{"compound": "two-layer CrCuTe2Se6", "method": "ML-r²SCAN+rVV10", "remark": "this method failed a lab check", "separation work [J/m2]": 0.36}
{"compound": "Ti2Ir2BiAs", "space_group": "Pm", "system": "C on As's site, in the growth that favours it most", "method": "ML-r²SCAN with HSE06 band edges", "remark": "further charges may be stable", "formation energy ΔEf with the Fermi level at the center of the bandgap [eV]": 5.1}
{"compound": "BaMn3(ClHf3)4", "space_group": "#155", "method": "ML-HSE", "estimated energy gap [eV]": 0.0}
{"compound": "BiNi2AlP2O10", "space_group": "#11", "method": "ML-r²SCAN+U and HSE06", "high-frequency relative permittivity": 3.4}